Values estimated by a neural network for real and hypothetical materials (not calculations):

Formula; Symmetry; System; Theory; Remark; Result
AgHg2BS4; Pmn21, #31; B self-interstitial; ML-r2SCAN with HSE06 band edges; further charges may be stable; charge-state transition level (0/1−) referenced to the VBM 1.64 eV
Al2Se3 (aluminum selenide); Cc, #9; Al self-interstitial; ML-r2SCAN+rVV10 with HSE06 band edges; further charges may be stable; charge-state transition level (1+/0) referenced to the VBM 2.38 eV
ErSi on Ga2AsSb(001); -; -; ML-r2SCAN with HSE06 band edges; "this method failed a lab check; 4f levels left out"; n-type SBH -0.07 eV
CdP2 (cadmium diphosphide); Pna21, #33; (1 0 0) surface, from the bulk band edges; ML-DFT-r2SCAN; -; IP 4.81 eV
CaTa2N4; P21, #4; -; ML-DFT-HSE06; -; static relative permittivity 16.6
ML TiS3 on an Os(0001) electrode; -; -; ML-r2SCAN+rVV10 with HSE06 band edges; this method failed a lab check; n-type SBH 0.05 eV
HfIr3(100) [Pm-3m] deposited on Co2B(211) [I4/mcm]; -; -; ML-r2SCAN+rVV10; this method failed a lab check; work of separation (WoS) 5.30 J/m^2
ZnTe2S5; Cc; -; ML-r2SCAN+U; -; average electron effective mass 0.77 m0
C2/m As2Te3(100) on Pmn21 Te2SO7(010); -; -; ML-r2SCAN+rVV10 with HSE06 band edges; -; VBO (As2Te3 − Te2SO7) 4.19 eV
Y2PdGe; Amm2, #38; -; ML-DFT-r2SCAN; -; estimated electronic band gap 0.00 eV
amorphous Ti65La18Mo10Mg7; -; -; ML-DFT-r2SCAN; a learned potential made the glass; density 5.35 g cm⁻³
LiTiO(PO4) (lithium titanyl phosphate); P21/c, #14; -; ML-r2SCAN+rVV10, averaged at 300 K; -; mean hole effective mass m_h* 4.2 m0
amorphous B52K33P15 oxide; -; -; ML-DFT-r2SCAN; a learned potential made the glass; static dielectric constant 5.56
Zn0.8125Cd0.1875S0.0625Se0.9375/In0.3125Al0.25Ga0.4375P on Ge(110); -; -; ML-HSE06 + SOC; this method failed a lab check; CBO (In0.3125Al0.25Ga0.4375P − Zn0.8125Cd0.1875S0.0625Se0.9375) 0.37 eV
C18H11ClN2Se; P-1, #2; -; ML-r2SCAN+rVV10; -; average electron effective mass 5.4 m0
Al0.0625Ga0.9375As0.5625Sb0.4375/AlAs on InP(001); -; -; ML-HSE06 + SOC; this method failed a lab check; CBO (AlAs − Al0.0625Ga0.9375As0.5625Sb0.4375) 0.10 eV